Machine-learning estimates, not calculations

compound; case; functional; result
4H-SiC; substitutional Mn on the Si sublattice diffusing with a Si vacancy [0]; surrogate HSE06; diffusion barrier 4.96 eV
tetragonal ZrO2; Se_i with charge +2; ML-HSE06; energy barrier for diffusion (excluding formation) 1.47 eV